Surrogate-model predictions for real and hypothetical materials (not simulated directly)

When Cs3K2Al3ZrF18 [Cm] is calculated with ML-hybrid DFT (HSE06), the predicted energy gap is 8.69 eV.
We ran ML-HSE06 on a learned potential's paths on Co migration by the vacancy mechanism in Co2NbMoS6 [P3m1] (charge: 2, path: the easiest) and found that its E_m is 1.24 eV.
When a (010) slab of Gd3LaO7 [P-1, no. 2] (from the bulk band edges) is calculated with ML-DFT (r2SCAN), the ionization potential is 4.26 eV.
We ran ML-hybrid DFT (HSE06) on Sn-site Sb in Os2Sn3 [Pbcn, no. 60] (remark: further charges may be stable) and found that its (+1/0) thermodynamic transition level above the valence band edge is 0.89 eV.
We ran ML-DFT (r2SCAN) on In3LaSrTeTh2 [P4/mmm, no. 123] and found that its rigidity modulus is 27.7 GPa.
When the junction between PbZrxSn1−xO3 (x = 0.25) and LaAlxY1−xO3 (x = 0.5) on a (001) Sr0.5Pb0.5Hf0.75Ge0.25O3 substrate is calculated with an ML model of a dielectric-dependent hybrid with spin–orbit coupling (remark: this method failed a lab check), the ΔE_c (LaAl0.5Y0.5O3 relative to PbZr0.25Sn0.75O3) is 2.62 eV.
When GaP/Al0.6875Ga0.3125As on GaAs(001) is calculated with ML-HSE06 with spin–orbit coupling (remark: this method failed a lab check), the ΔE_c (Al0.6875Ga0.3125As relative to GaP) is 0.24 eV.
When SiO2/HfO2 (amorphous, oxide dipole layer with Sr/Dy = 75/25) is calculated with ML-DFT (r2SCAN) (remark: a learned potential made the glass; this method failed a lab check; the HfO2 is largely crystalline), the threshold voltage shift ΔV_th is -1.004 V.
When the La(001)–tungsten carbide-type TaN(10−10) interface is calculated with ML-r²SCAN+rVV10 (remark: this method failed a lab check), the work of separation is 2.57 J/m².
We ran ML-DFT (r2SCAN) on the (10-12) surface of SmAuGe [P63/mmc] and found that its work function Φ is 3.67 eV.
We ran ML-r²SCAN with HSE06 band edges on interstitial H in InGaN2 [I-42d] (remark: further charges may be stable) and found that its (+1/0) thermodynamic transition level above the valence band edge is 1.49 eV.
When amorphous HfO2-Al2O3-SiO2-TiO2 (molar ratio 63.3:11.1:16.7:8.9) is calculated with ML-r²SCAN+rVV10 (remark: a learned potential made the glass), the Young modulus is 132 GPa.
We ran ML-hybrid DFT (HSE06) on Ca3HfO5 [P3121, no. 152] and found that its predicted energy gap is 5.26 eV.
We ran ML-r²SCAN+rVV10 with HSE06 band edges on SnS monolayer contacted by Ta(111) (remark: this method failed a lab check) and found that its n-type SBH is 0.95 eV.
When Ba7SeTe5 [Cmcm, no. 63] is calculated with ML-hybrid DFT (HSE06), the predicted energy gap is 0.00 eV.
We ran ML-DFT (LDA) on a (010) slab of CdCu4HgY [Cmmm, no. 65] and found that its surface energy per unit area is 1.08 J/m².
We ran ML-DFT (r2SCAN) on a (01-12) slab of La4ScSe8Ti3 [R3m, no. 160] and found that its work function Φ is 2.94 eV.
We ran ML-r²SCAN+rVV10 on monolayer Bi2Se3 on Co(0001) and found that its unrelaxed work of separation W_sep is 1.94 J/m².
When amorphous In13Sb10Te77 is calculated with ML-r²SCAN+rVV10 (remark: a learned potential made the glass), the dens. is 5.82 g/cm3.
We ran ML-HSE06, on the structure from r²SCANh on RbKCO3 [C2/c] and found that its high-frequency dielectric constant (HSE06) is 2.26.
We ran ML-r²SCAN+D3 on amorphous Se29Si23Ge22Te14As12 (remark: a learned potential made the glass) and found that its predicted bandgap energy with band tails omitted is 1.40 eV.
When amorphous Te40S34As26 is calculated with ML-r²SCAN+rVV10 (remark: a learned potential made the glass), the dens. is 4.45 g/cm3.
When HfPd3 deposited on 3C-SiC(001) is calculated with ML-r²SCAN with HSE06 band edges (remark: this method failed a lab check), the n-type SBH is 0.70 eV.
We ran ML-hybrid DFT (HSE06) on Bi3DyO9Y2 [P63cm, no. 185] (remark: 4f levels left out) and found that its predicted energy gap is 3.26 eV.
When amorphous La40Hf31Al29 oxynitride with 12% N is calculated with ML-r²SCAN+rVV10 (remark: a learned potential made the glass), the Young modulus is 106 GPa.
When amorphous Zn38Ge28W28Ga6 oxide is calculated with ML-r²SCAN+rVV10 (remark: a learned potential made the glass), the dens. is 5.38 g/cm3.
We ran ML-DFT (r2SCAN) on AlIrSi2Sr [I-4m2, no. 119] and found that its predicted energy gap is 0.00 eV.
We ran ML-r²SCAN+rVV10 on amorphous Zr0.56Si0.38Mg0.06O1.36N0.38 (remark: a learned potential made the glass) and found that its formation energy per atom (E_form) is -2.89 eV atom⁻¹.
When CsICl2(01-12) [R-3m] on ZrO2(001) [P42/nmc] is calculated with ML-r²SCAN+rVV10 (remark: this method failed a lab check), the work of separation is 0.38 J/m².
When a (301) slab of Sc3Sn2 [P4/mbm, no. 127] is calculated with ML-DFT (r2SCAN), the work function Φ is 3.79 eV.
When Ce2K3NpSe6 [C2/m, no. 12] is calculated with ML-hybrid DFT (HSE06), the predicted energy gap is 2.38 eV.
When Pt(001) on WO2(111) (tugarinovite structure) is calculated with ML-r²SCAN+rVV10 (remark: this method failed a lab check), the work of separation is 2.30 J/m².